Machine-learning estimates, not calculations

P63/mmc Ru(0001) on Pm-3m ScPd3(111) by estimated r2SCAN+rVV10 → work of separation 4 J/m²
hexagonal YbSi$_2$(10$\bar{1}$1) on top of cubic Ag(111) by estimated r2SCAN+rVV10 → work of separation 1.71 J/m²
tetragonal Nb$_3$Si$_2$(110) on top of tetragonal In(110) by estimated r2SCAN+rVV10 → work of separation 2.71 J/m²
cubic LaRu$_2$(111) on top of orthorhombic BaPd(010) by estimated r2SCAN+rVV10 → work of separation 1.49 J/m²
P-3m1 MgO2H2(0001) on Fm-3m Cs2GeF6(111) by estimated r2SCAN+rVV10 → work of separation 0.31 J/m²
tetragonal TiGa$_3$(101) on top of monoclinic Nb$_2$Se(100) by estimated r2SCAN+rVV10 → work of separation 1.98 J/m²
hexagonal YB$_2$(10$\bar{1}$0) on top of orthorhombic BiGaO$_3$(001) by estimated r2SCAN+rVV10 (remark: this method failed a lab check: work of separation) → work of separation 2.13 J/m²
orthorhombic PdGe(011) on top of cubic MgO(100) by estimated r2SCAN+rVV10 (remark: this method failed a lab check: work of separation) → work of separation 0.56 J/m²
cubic YRh$_2$(111) on top of cubic ErMg(110) by estimated r2SCAN+rVV10 → work of separation 2.97 J/m²
Fm-3m Pt(110) on R-3m PdCoO2(01-15) by estimated r2SCAN+rVV10 → work of separation 2.98 J/m²
Sb(0001) on Ta-ended TaN(10−12) (tungsten carbide structure) by estimated r2SCAN+rVV10 (remark: this method has passed no lab check, and failed one on pairs that react) → work of separation 2.43 J/m²
hexagonal NbSe$_2$(0001) on top of cubic LaSn$_3$(111) by estimated r2SCAN+rVV10 → work of separation 1.08 J/m²